P3121 Se(10-10) on P63mc ZnO(0001)B, fit 2 by ML-r²SCAN+rVV10 (remark: this method failed a lab check) -> W_sep 0.63 J m⁻²